Sc2TiInN [P4/mmm]
functional: ML-DFT (r2SCAN)
lowest plasmon energy: 12.8 eV

Ca-Ag-In compound Ca₃Ag₄In₇ [C2/m]
functional: ML-DFT (r2SCAN)
reflectance at the dip: 61.8 %

Pbam PbZrO3(011) on Cmcm Ca3VN3(100)
functional: ML-r2SCAN+rVV10
potential step due to the interface dipole: 1.59 eV

NbMoMn [P4/nmm]
functional: ML-DFT (r2SCAN)
bulk modulus: 160 GPa